Surrogate-model predictions for materials that may not exist.

ML-r2SCAN meta-GGA predicts that orthorhombic IrLaAs2 [Cmcm] has a minimum unscreened plasma frequency of 2.4 eV.
ML-r2SCAN meta-GGA gives orthorhombic Zr4C2Sn [Cmcm] a minimum unscreened plasma frequency of 2.3 eV.
ML-r2SCAN meta-GGA gives RbTl4Ru6W2O24 [Pnma] a minimum unscreened plasma frequency of 0.4 eV.
ML-r2SCAN meta-GGA predicts that K4Ga3Te6Au10 [P2/m] has a minimum unscreened plasma frequency of 0.7 eV.
ML-r2SCAN+rVV10 predicts that orthorhombic Y5Si2Sb2 [Cmce] has a minimum unscreened plasma frequency of 1.6 eV.
ML-r2SCAN meta-GGA predicts that Sr3Zn2Ga4 [Pmma] has a minimum unscreened plasma frequency of 2.2 eV.
ML-r2SCAN meta-GGA predicts that Ba2Pd3Al2 [C2/m] has a minimum unscreened plasma frequency of 2.3 eV.
ML-r2SCAN meta-GGA gives Ca3Mg2Ni3 [P63/mcm] a minimum unscreened plasma frequency of 2.7 eV.